These calculated values have been blurred a little, so none is exact

* 4H-SiC (space group P63mc), complex of a P_C substitution and an O_i interstitial: approximate HSE06 (remark: P_C–O_i(+1) is lower with its parts further apart) +1/-1 transition level relative to the CBM (downward) 0.91 eV